# Properties predicted by machine learning for materials that may not exist

amorphous Si₀.₈₇Al₀.₁₃O₀.₂₇₆N₁.₁₀₆; ML-r²SCAN with HSE06's shift (remark: a learned potential made the glass; this method failed a lab check); predicted Tauc gap 4.79 eV
amorphous P₉Te₃₉Se₅₂; ML-r²SCAN with HSE06's shift (remark: a learned potential made the glass; this method failed a lab check); predicted Tauc gap 0.82 eV
amorphous 46.5Ta₂O₅·42.5HfO₂·11La₂O₃; ML-r²SCAN with HSE06's shift (remark: a learned potential made the glass; this method failed a lab check); predicted Tauc gap 4.85 eV
amorphous 83.6ZrO₂·13Al₂O₃·3.4TiO₂; ML-r²SCAN with HSE06's shift (remark: a learned potential made the glass; this method failed a lab check); predicted Tauc gap 4.88 eV
amorphous P₀.₆₉Si₀.₃₁O₁.₁₄₈N₀.₇₉₈; ML-r²SCAN with HSE06's shift (remark: a learned potential made the glass; this method failed a lab check); predicted Tauc gap 5.43 eV
amorphous Sb₃₂Se₄₂S₂₆; ML-r²SCAN with HSE06's shift (remark: a learned potential made the glass; this method failed a lab check); predicted Tauc gap 1.43 eV
amorphous In₃₉Sn₂₂Ge₃₉; ML-r²SCAN with HSE06's shift (remark: a learned potential made the glass; this method failed a lab check); predicted Tauc gap 0.27 eV
amorphous As₄Sb₆Te₂₆Se₆₄; ML-r²SCAN with HSE06's shift (remark: a learned potential made the glass; this method failed a lab check); predicted Tauc gap 0.91 eV
amorphous W42La33Ba25 oxide; ML-r²SCAN with HSE06's shift (remark: a learned potential made the glass; this method failed a lab check); predicted Tauc gap 4.62 eV
amorphous Nb52Pb39Bi9 oxide; ML-r²SCAN with HSE06's shift (remark: a learned potential made the glass; this method failed a lab check); predicted Tauc gap 3.76 eV
amorphous Zr38Nb32La23Ba7 oxide; ML-r²SCAN with HSE06's shift (remark: a learned potential made the glass; this method failed a lab check); predicted Tauc gap 4.62 eV
amorphous 61.9PbO·36.5SiO₂·1.5Al₂O₃; ML-r²SCAN with HSE06's shift (remark: a learned potential made the glass; this method failed a lab check); predicted Tauc gap 3.52 eV
amorphous 68.4HfO₂·16SiO₂·7B₂O₃·8.6ZrO₂; ML-r²SCAN with HSE06's shift (remark: a learned potential made the glass; this method failed a lab check); predicted Tauc gap 5.58 eV
amorphous 57.8Al₂O₃·14.7Y₂O₃·27.6ZrO₂; ML-r²SCAN with HSE06's shift (remark: a learned potential made the glass; this method failed a lab check); predicted Tauc gap 5.64 eV
amorphous 58HfO₂·38SiO₂·4SrO; ML-r²SCAN with HSE06's shift (remark: a learned potential made the glass; this method failed a lab check); predicted Tauc gap 5.86 eV
amorphous 31.6Ta₂O₅·39.7TiO₂·15.4Y₂O₃·13.2ZrO₂; ML-r²SCAN with HSE06's shift (remark: a learned potential made the glass; this method failed a lab check); predicted Tauc gap 4.42 eV
amorphous Ti₂₇Sn₆Te₆₇; ML-r²SCAN with HSE06's shift (remark: a learned potential made the glass; this method failed a lab check); predicted Tauc gap 0.94 eV
amorphous 52.4TiO₂·22Al₂O₃·13.4HfO₂·12.2SiO₂; ML-r²SCAN with HSE06's shift (remark: a learned potential made the glass; this method failed a lab check); predicted Tauc gap 4.27 eV
amorphous Al51Si34B15 oxynitride with 39% N; ML-r²SCAN with HSE06's shift (remark: a learned potential made the glass; this method failed a lab check); predicted Tauc gap 5.16 eV
amorphous Si51As49; ML-r²SCAN with HSE06's shift (remark: a learned potential made the glass; this method failed a lab check); predicted Tauc gap 1.40 eV
amorphous 67.5SiO₂·32.5K₂O; ML-r²SCAN with HSE06's shift (remark: a learned potential made the glass; this method failed a lab check); predicted Tauc gap 5.48 eV
amorphous Ca₄₆Ge₉As₈S₃₇; ML-r²SCAN with HSE06's shift (remark: a learned potential made the glass; this method failed a lab check); predicted Tauc gap 2.32 eV
amorphous Ga33Ge10S57; ML-r²SCAN with HSE06's shift (remark: a learned potential made the glass; this method failed a lab check); predicted Tauc gap 2.21 eV
amorphous Ta₄₈Te₅₂; ML-r²SCAN with HSE06's shift (remark: a learned potential made the glass; this method failed a lab check); predicted Tauc gap 1.75 eV